Estimated by a model fitted to DFT

Formula & Theory & Remark & Work of separation W$_{sep}$ [J m⁻²] \\
\hline
I4/mcm CoSn$_2$(101)/Fm-3m NbC(100) interface & surrogate r2SCAN+rVV10 & - & 1.4 \\
Pnnm PtO$_2$(010)/Fm-3m Li$_3$Sb(110) interface & surrogate r2SCAN+rVV10 & - & 3.5 \\
P6$_3$/mmc RhTe(10-10)/I4/mmm TiAl$_3$(112) interface & surrogate r2SCAN+rVV10 & - & 1.8 \\
R-3m LiCoO2(10-14) on Pm-3m LaAlO3(110) & surrogate r2SCAN+rVV10 & - & 1.1 \\
Nb(110) coating on CuAl2-type Mo$_2$B(101) & surrogate r2SCAN+rVV10 & this method has passed no lab check, and failed one on pairs that react & 5 \\
Pm-3n V$_3$Ge(110)/Pnma CaZrO$_3$(001) interface & surrogate r2SCAN+rVV10 & this method failed a lab check: work of separation & 2.3 \\
Fm-3m Rh2P(100) on P63/mmc Ta2AlC(0001) & surrogate r2SCAN+rVV10 & - & 6.3 \\
P6$_3$mc PbI$_2$(0001) [4H polytype]/Fdd2 Sr$_3$As$_4$(010) interface & surrogate r2SCAN+rVV10 & - & 0.3 \\